# A fitted model's guesses for real and hypothetical materials

- CaSi₇As₁₀ [P1, No. 1], point defect V_As: ML-HSE (remark: further charges may be stable) ε(-/0) − Ev 0.72 eV
- SrH₂P₂O₇ [C2/c, No. 15], point defect Oᵢ: ML-DD-RSH-CAM (remark: further charges may be stable) ε(-/0) − Ev 5.22 eV
- SrSnO₃ [I4/mcm, No. 140], point defect Al_Sn: ML-HSE (remark: further charges may be stable) ε(-/0) − Ev 0.81 eV
- Ba4Ca2Zn3P6 [P1], interstitial P: ML-r²SCAN+rVV10 with HSE06 band edges (remark: further charges may be stable) ε(-/0) − Ev 0.49 eV
- ordered Mg₀.₂Zn₀.₈O [P3m1, No. 156], point defect Zn_O: ML-HSE (remark: further charges may be stable) ε(-/0) − Ev 3.00 eV
- Nb₂SiTe₄ [P2₁/c, No. 14], point defect N_Te: ML-HSE (remark: further charges may be stable) ε(-/0) − Ev 0.16 eV
- BeSiAsP [I2₁2₁2₁, No. 24], point defect C_As: ML-HSE (remark: further charges may be stable) ε(-/0) − Ev 0.05 eV
- BaAl₂Ge₂O₈ feldspar, point defect Mg_Ge: ML-HSE (remark: further charges may be stable) ε(-/0) − Ev 1.76 eV
- orthorhombic Sc₂Mo₃O₁₂, point defect Au_Sc: ML-r²SCAN with HSE06 band edges (remark: further charges may be stable) ε(-/0) − Ev 2.98 eV
- CaGeSiO₅ [C2/c, No. 15], point defect Al_Si: ML-r²SCAN with HSE06 band edges (remark: further charges may be stable) ε(-/0) − Ev 1.42 eV
- ordered Hf₀.₅Zr₀.₅Se₂ [P2/m, No. 10], point defect Hf_Se: ML-HSE (remark: further charges may be stable) ε(-/0) − Ev 1.08 eV
- ZnAs₂ [C2/c, No. 15], point defect V_Zn: ML-r²SCAN with HSE06 band edges (remark: further charges may be stable) ε(-/0) − Ev 0.08 eV
- TbBi2O4Cl [P4/mmm], Se on Cl's site: ML-r²SCAN with HSE06 band edges (remark: further charges may be stable; 4f levels left out) ε(-/0) − Ev 1.10 eV
- ordered Mg₀.₂₅Zn₀.₇₅S [P-43m, No. 215], point defect Fe_Zn: ML-r²SCAN with HSE06 band edges (remark: further charges may be stable) ε(-/0) − Ev 3.27 eV
- Rb₂PtCl₆ [Fm-3m, No. 225], point defect Cuᵢ: ML-DD-RSH-CAM (remark: further charges may be stable) ε(-/0) − Ev 4.33 eV
- LiCuAlSiTe₄ [I-4, No. 82], point defect Mg_Al: ML-r²SCAN+rVV10 with HSE06 band edges (remark: further charges may be stable) ε(-/0) − Ev 0.14 eV
- Cu₃GaAl₂Se₆ [C2, No. 5], point defect V_Se: ML-DD-RSH-CAM (remark: further charges may be stable) ε(-/0) − Ev 1.83 eV
- ZrS₃ [P2₁/m, No. 11], point defect N_S: ML-r²SCAN+rVV10 with HSE06 band edges (remark: further charges may be stable) ε(-/0) − Ev 1.23 eV
- Zn₄In₄Hg₂Te₉S₃ [C2/c, No. 15], point defect N_Te: ML-HSE (remark: further charges may be stable) ε(-/0) − Ev 0.05 eV
- Sr₄BiTaO₈ [Cmmm, No. 65], point defect Hᵢ: ML-HSE (remark: further charges may be stable) ε(-/0) − Ev 2.19 eV
- Cu2TaSiS4 [I-4], Al on Si's site: ML-r²SCAN with HSE06 band edges (remark: further charges may be stable) ε(-/0) − Ev 0.25 eV
- Ag₈GeS₆ [Pmn2₁, No. 31], point defect N_S: ML-r²SCAN with HSE06 band edges (remark: further charges may be stable) ε(-/0) − Ev 0.44 eV
- InCrNbO₇ [P3, No. 143], point defect W_Nb: ML-r²SCAN with HSE06 band edges (remark: further charges may be stable) ε(-/0) − Ev 3.42 eV
- PtSeS [P-6m2, No. 187], point defect V_S: ML-DD-RSH-CAM (remark: further charges may be stable) ε(-/0) − Ev 0.66 eV